Estimates for ideal, clean interfaces

| crystal | functional | work of separation [J/m²] |
|---|---|---|
| Pm-3m NdHg(111) on Pbcn W2C(010) | estimated r2SCAN+rVV10 | 3.5 |